Values estimated by a neural network for known or invented materials.

ML-r²SCAN run on Nd2AuO3N (I4mm) (remark: without LO-TO splitting) finished: highest Γ-point phonon frequency = 769 cm⁻¹
ML-r²SCAN run on Mg14CrIn6IrPt9 (Pm) (remark: without LO-TO splitting) finished: highest Γ-point phonon frequency = 288 cm⁻¹
ML-r2SCAN+rVV10 run on La4Nb3VO16 (P-4) (remark: without LO-TO splitting) finished: highest Γ-point phonon frequency = 853 cm⁻¹
ML-r2SCAN+U run on Tl3Mn3(MoO6)(PO4)2 (P321) (remark: without LO-TO splitting) finished: highest Γ-point phonon frequency = 1105 cm⁻¹
ML-r2SCAN+U run on SrFeO(BO3) (Pm) (remark: without LO-TO splitting) finished: highest Γ-point phonon frequency = 1324 cm⁻¹
ML-PBEsol+U run on La2TbTiO6 (Pmmm) (remark: without LO-TO splitting) finished: highest Γ-point phonon frequency = 660 cm⁻¹
ML-r2SCAN+D4 run on AlGeS3 (P-31m) (remark: without LO-TO splitting) finished: highest Γ-point phonon frequency = 438 cm⁻¹
ML-r2SCAN+U run on MgMnF6 (P21) (remark: without LO-TO splitting) finished: highest Γ-point phonon frequency = 682 cm⁻¹